Machine-learning estimates, not calculations

We ran surrogate HSE06 on the selenium–carbon complex (Se_{O}–C_{Ga}) in monoclinic gallium(III) oxide and found that its E_b (C_{Ga}⁺¹ + Se_{O}⁺² ⇌ (C_{Ga}-Se_{O})⁺³, energy released on pairing) is 0.89 eV.
When V_{C}-mediated N_{C} diffusion in 4H-silicon carbide (doubly negative) is calculated with ML-predicted HSE06, the migration barrier is 3.77 eV.
We ran ML-estimated HSE06 on the indium–lutetium complex (In_{i}–Lu_{Ga}) in IGZO (space group P2/m, No. 10) (ordered arrangement of the alloy atoms) and found that its E_b (neutral defects, energy released on pairing) is 0.32 eV.
We ran estimated HSE06 on the sulfur–niobium complex (S_{O}–Nb_{Si}) in quartz (silicon dioxide) (space group P3_221, No. 154) (remark: shallow levels aren't counted) and found that its (+1/0) thermodynamic transition level above the valence band edge is 4.42 eV.
We ran estimated HSE06 on the titanium–gallium complex (Ti_{B}–Ga_{B}) in cubic boron arsenide (remark: shallow levels aren't counted) and found that its (+1/0) thermodynamic transition level above the valence band edge is 1.06 eV.
We ran ML-estimated HSE06 on the lithium–tellurium complex (Li_{i}–Te_{N}) in β-silicon nitride and found that its E_b (neutral defects, energy released on pairing) is 2.61 eV.
We ran ML-HSE06 on Re_{i} diffusion in hexagonal lanthana (net charge 0) and found that its migration barrier is 1.51 eV.
We ran surrogate HSE06 on the silicon–phosphorus complex (Si_{Hf}–P_{Zr}) in HZO (space group Pc, No. 7) (ordered arrangement of the alloy atoms) and found that its E_b (P_{Zr}⁻¹ + Si_{Hf}⁻² ⇌ (P_{Zr}-Si_{Hf})⁻³, energy released on pairing) is 0.63 eV.
We ran ML-predicted r2SCAN on C migration by the vacancy mechanism in In2O3 (space group Ia-3) (bixbyite, on O's site, paired with a vacancy of O, charge 0) and found that its migration barrier is 1.93 eV.
When the antimony–iron complex (Sb_{Mg}–Fe_{Mg}) in magnesia is calculated with ML-predicted HSE06 (remark: shallow levels aren't counted), the (+4/+3) thermodynamic transition level below the conduction band edge is 4.56 eV.
We ran estimated r2SCAN on As migration by the interstitial mechanism in ZnSe (space group F-43m) (zinc-blende, charge +3) and found that its migration barrier is 1.33 eV.
When a vacancy of N next to interstitial Cr in wurtzite GaN (space group P63mc) is calculated with ML-estimated HSE06, the E_b (V_{N}⁺¹ + Cr_{i}⁰ ⇌ (V_{N}-Cr_{i})⁺¹, energy released on pairing) is 1.92 eV.
When Co_{i} diffusion in monoclinic zirconium dioxide (singly positive) is calculated with surrogate r2SCAN, the migration barrier is 2.81 eV.
We ran ML-predicted HSE06 on the cobalt–iron complex (Co_{i}–Fe_{Al}) in aluminum nitride and found that its E_b (Fe_{Al}⁻¹ + Co_{i}⁺¹ ⇌ (Fe_{Al}-Co_{i})⁰, energy released on pairing) is 1.27 eV.
We ran ML-HSE06 on the sodium–zinc complex (Na_{i}–Zn_{Sn}) in rutile stannic oxide and found that its E_b (neutral defects, energy released on pairing) is 2.85 eV.
When Ga on C's site next to interstitial H in C (space group Fd-3m) is calculated with estimated HSE06, the E_b (neutral defects, energy released on pairing) is 3.13 eV.